# Values estimated by a neural network for real and hypothetical materials (not simulated directly)

melt-quenched amorphous 69.3SiO2–16.3La2O3–14.4Al2O3 (mol%) was studied in ML-r²SCAN (remark: a learned potential made the glass), where its formation energy equals -3.18 eV per atom.
Within ML-HSE06, SrMgTi2O6 in Cmcm, orthorhombic is found to have a formation enthalpy of -3.14 eV per atom.